compound, theory, remark, result
"interface of ZnSe1−xTex (x = 0.5625) with InxAl1−xAs (x = 0.375), coherently strained to (110)-oriented GaP0.4375Sb0.5625", ML-HSE06 + spin-orbit coupling, this method failed a lab check, conduction band lineup (In0.375Al0.625As measured from ZnSe0.4375Te0.5625) -0.19 eV
InAs0.625P0.375/Al0.1875Ga0.8125Sb on GaSb(110), ML-HSE06 + spin-orbit coupling, this method failed a lab check, conduction band lineup (Al0.1875Ga0.8125Sb measured from InAs0.625P0.375) 0.99 eV
"interface of GaAs with AlxGa1−xAs (x = 0.125), coherently strained to (110)-oriented Si0.5Ge0.5", ML-HSE06 + spin-orbit coupling, this method failed a lab check, conduction band lineup (Al0.125Ga0.875As measured from GaAs) 0.06 eV
"interface of GaAs1−xPx (x = 0.3125) with AlP, coherently strained to (001)-oriented GaAs", ML-HSE06 + spin-orbit coupling, this method failed a lab check, conduction band lineup (AlP measured from GaAs0.6875P0.3125) -0.50 eV
Si0.75Ge0.125Sn0.125/Si0.125Ge0.875 on GaAs(001), ML-HSE06 + spin-orbit coupling, this method failed a lab check, conduction band lineup (Si0.125Ge0.875 measured from Si0.75Ge0.125Sn0.125) 0.35 eV
"interface of GaP with CdxMg1−xS (x = 0.125), coherently strained to (110)-oriented Ge", ML-HSE06 + spin-orbit coupling, this method failed a lab check, conduction band lineup (Cd0.125Mg0.875S measured from GaP) 0.20 eV
In0.6875Ga0.3125As/AlAs0.6875Sb0.3125 on In0.25Ga0.75As(001), ML-HSE06 + spin-orbit coupling, this method failed a lab check, conduction band lineup (AlAs0.6875Sb0.3125 measured from In0.6875Ga0.3125As) 0.80 eV
"interface of Si1−xGex (x = 0.78125) with Si1−xGex (x = 0.5625), coherently strained to (001)-oriented Si0.25Ge0.75", ML-HSE06 + spin-orbit coupling, this method failed a lab check, conduction band lineup (Si0.4375Ge0.5625 measured from Si0.21875Ge0.78125) -0.23 eV
"interface of InxGa1−xAs (x = 0.75) with Hg0.375Mg0.625S0.4375Se0.5625, coherently strained to (001)-oriented GaAs", ML-HSE06 + spin-orbit coupling, this method failed a lab check, conduction band lineup (Hg0.375Mg0.625S0.4375Se0.5625 measured from In0.75Ga0.25As) 0.14 eV
"interface of InxAl1−xAs (x = 0.875) with AlxGa1−xSb (x = 0.9375), coherently strained to (110)-oriented Hg0.3125Mg0.6875S", ML-HSE06 + spin-orbit coupling, this method failed a lab check, conduction band lineup (Al0.9375Ga0.0625Sb measured from In0.875Al0.125As) 0.47 eV
"interface of Cd0.0625Mg0.9375Se0.5Te0.5 with InAs, coherently strained to (001)-oriented GaSb", ML-HSE06 + spin-orbit coupling, this method failed a lab check, conduction band lineup (InAs measured from Cd0.0625Mg0.9375Se0.5Te0.5) -1.49 eV
"interface of AlAs1−xPx (x = 0.3125) with In0.125Al0.875As0.125P0.875, coherently strained to (110)-oriented GaAs", ML-HSE06 + spin-orbit coupling, this method failed a lab check, conduction band lineup (In0.125Al0.875As0.125P0.875 measured from AlAs0.6875P0.3125) -0.08 eV